To the reader: each result here is what a machine-learned model estimates the named functional would give, not a calculation or measurement. Some random noise has been added.

For the association energy (energy released on pairing, with all species neutral) of the nearest-neighbour pair of the Se_Mo substitutional defect and an adsorbed S atom in monolayer MoTe2, ML-predicted HSE06 yields 1.2 eV.
In the case of a vacancy left by a missing In atom and one Ge atom in place of a host Ga atom on neighbouring sites in InGaAs2 (P-4m2), the defect-pair binding energy (all species neutral, positive for attraction) from ML-predicted HSE06 is about 0.84 eV.
The predicted pair binding energy for a pair of adjacent defects in TiO2 (P42/mnm) comprising an extra vanadium atom between lattice sites and Zn at an interstitial site (remark: all defects neutral), using ML-predicted HSE06, is -0.76 eV.
With ML-predicted HSE06, the neutral-pair binding energy for the nearest-neighbour configuration of Cl at a site normally held by Te and a single Al atom replacing Cd in zinc-blende CdTe is about 0.2 eV.
For reference, the ML-predicted HSE06 binding energy for an empty S lattice site with the P-on-S substitution as its nearest neighbour in monolayer WS2 (remark: all defects neutral) is 1.1 eV.
The ML-predicted HSE06 number for the neutral-state binding energy of the Nb-on-Al substitution adjacent to an interstitial Fe atom in AlN (P63mc) is 0.9 eV.
In ML-predicted HSE06, the complex binding energy (sum of the two neutral formation energies minus that of the neutral pair) associated with the 1NN complex of one Ga atom in place of a host Si atom with the F-on-C substitution in 3C-SiC is 2.9 eV.
For the binding energy (cost of moving the two defects far apart, all species neutral) of a defect pair in WSe2 (P63/mmc) with the Li_i defect next to one Ni atom in an interstitial position, ML-predicted HSE06 yields 1.0 eV.
In the case of Sr at a site normally held by Al and the Au interstitial side by side in rhombohedral LaAlO3, the neutral-pair binding energy (positive when the pair is more stable than its separate neutral parts) from ML-predicted HSE06 is about 1.70 eV.
